Surrogate-model predictions for materials that may not exist

According to ML-DFT-r2SCAN, the Pt3Si–a-SiO2 interface (remark: a learned potential made the glass) has a work of separation with slabs frozen at the interface geometry of 0.35 J/m2.
According to ML-DFT-r2SCAN, a neutral Zn vacancy (V_Zn) in GaZn2Ni in #194 (in the zinc-rich limit) has a defect formation energy of 0.86 eV.